Surrogate-model predictions

{"compound": "BaO(100) grown on RbF(100)", "method": "ML-r2SCAN+rVV10", "work of separation [J/m²]": 0.7}